Approximate values: calculated results with some random noise added.

The approximate r²SCAN (Ansatz, relaxing) data give the segregation energy per point defect for a Σ17(223) grain boundary in Cu with Si in hole 1 and Si in hole 2 and its roomy atom taken out as about 0.07 eV.
With the approximate r²SCAN functional, the E(impurity at interface) − E(impurity in bulk Ge) for Na as an interstitial at the interface of GaAs on Ge(001) (1.55×10¹⁴ per cm²) works out to -0.10 eV.
Property: 3D migration energy barrier E_m; system: antimony interstitial migration in diamond-cubic C (charge state 0, unpaired electrons: 1); approximate HSE06 value: 5.46 eV.
Result for the Ga_Zr–Si_Zr pair in monoclinic ZrO₂ (P2₁/c) (remark: some electrons of Ga_Zr–Si_Zr(-3) may be the host's own; the host may rearrange around Ga_Zr–Si_Zr(-3)), approximate r²SCAN level, E(-/3-) - E_VBM: 4.35 eV.
The predicted E(2+/0) - E_VBM for C on Al's site next to Zr on Al's site in α-Al2O3 (R-3c) (remark: C_Al–Zr_Al(0) has rearranged away from the named sites), using approximate PBE0, is about 4.36 eV.
